crystal, space group, case, method, remark, transition level above valence band (+1/0) [eV]
barium scandium oxide (Ba3Sc4O9), R-3m, K_{Ba} defect, ML-HSE06, further charges may be stable, 0.26
BP3O6N2, P1, Cl_{O} defect, ML-HSE06, further charges may be stable, 4.14
ordered Na0.5Li1.5S, P2_1/m, Mg_{Li} defect, ML-HSE06, further charges may be stable, 4.10
Ta3Ag9Ge10Te24, P-43m, Ta_{Ag} defect, ML-HSE06, further charges may be stable, 0.51
C13H17NO4, P-1, Cl_{O} defect, ML-r2SCAN+rVV10 with HSE06 band edges, further charges may be stable, 1.89
FeP4, P21/c, Ni on P's site, ML-r2SCAN with HSE06 band edges, further charges may be stable, 0.71
Sn(SeO3)2, P2_1/c, Br_{O} defect, ML-r2SCAN with HSE06 band edges, further charges may be stable, 2.63
strontium aluminum oxide (SrAl2O4), P2_1/c, O_{i} defect, ML-HSE06, further charges may be stable, 0.88
sodium yttrium scandium telluride (Na2YScTe4), P-3m1, Mg_{Na} defect, ML-r2SCAN+rVV10 with HSE06 band edges, further charges may be stable, 1.47
potassium sodium telluride (KNaTe), Pnma, I_{Te} defect, ML-r2SCAN+rVV10 with HSE06 band edges, further charges may be stable, 2.86
thallium strontium oxide (Tl2SrO2), P6_3/mmc, Cl_{O} defect, ML-r2SCAN with HSE06 band edges, further charges may be stable, 2.12
Ag2CuAsO4, P1, Mg_{Cu} defect, ML-r2SCAN with HSE06 band edges, further charges may be stable, 0.98
CdGeAs2, I-42d, As_{Ge} defect, ML-HSE06, further charges may be stable, 0.52
SrBiO2Br, Cmcm, Po on Br's site, ML-HSE06, further charges may be stable, 1.33
olivine-type Ca2SnS4, -, Va_{S} defect, ML-r2SCAN with HSE06 band edges, further charges may be stable, 1.20
potassium neodymium sulfide (KNdS2), R-3m, La_{Nd} defect, ML-r2SCAN+rVV10 with HSE06 band edges, further charges may be stable; 4f levels left out, 0.05
Ba2Zn(BO3)2, R-3m, La_{Ba} defect, ML-r2SCAN with HSE06 band edges, further charges may be stable, 4.97
CdGaAsS, R3m, S_{As} defect, ML-HSE06, further charges may be stable, 1.42
magnesium indium selenide (Mg2In2Se5), P-3m1, Ge_{Mg} defect, ML-r2SCAN+rVV10 with HSE06 band edges, further charges may be stable, 0.77
BaLa2ZnS5, I4/mcm, V on Zn's site, ML-r2SCAN with HSE06 band edges, further charges may be stable, 1.59
C6H4RbNO3, P2_1/c, Va_{N} defect, ML-r2SCAN+rVV10 with HSE06 band edges, further charges may be stable, 1.20
MgZn4Se5, R3m, Se on Zn's site, ML-r2SCAN with HSE06 band edges, further charges may be stable, 0.59
gallium aluminum phosphide (Ga2AlP3), I-4m2, Ga_{i} defect, ML-HSE06, further charges may be stable, 2.26
Dy(IO3)3, P2_1/c, Br_{O} defect, ML-HSE06, further charges may be stable; 4f levels left out, 2.62